Output of a DFT surrogate for known or invented materials (not first-principles results):

Ge1 Ho3 Li1 S13 Sb4 (P6₃, no. 173), at T = 300 K / ML-r²SCAN / median phonon mean free path for heat conduction 25.9 nm